{"compound": "Ca₃Al₃PbClO₈", "space_group": "P-3m1", "method": "ML-HSE06", "optical dielectric constant": 3.20}
{"compound": "BiGeTaO₆", "space_group": "P1", "method": "ML-r²SCAN", "optical dielectric constant": 4.76}
{"compound": "MgNi₂F₆", "space_group": "C2/m", "method": "ML-HSE06", "optical dielectric constant": 2.22}
{"compound": "LaCrS₃", "space_group": "Pnma", "method": "ML-HSE06, on the structure from r2SCAN+U", "optical dielectric constant": 8.7}
{"compound": "SrCdO₂", "space_group": "Pnma", "method": "ML-HSE06", "optical dielectric constant": 4.11}
{"compound": "Ba₃(BO₃)₂", "space_group": "R-3c", "method": "ML-r²SCAN", "optical dielectric constant": 3.11}
{"compound": "Li₆Sm₆Ti₁₂P₂O₄₁", "space_group": "P-1", "method": "ML-HSE06", "optical dielectric constant": 4.18}
{"compound": "TiRuTe", "space_group": "F-43m", "method": "ML-r²SCAN", "r2SCAN electronic dielectric constant": 17.5}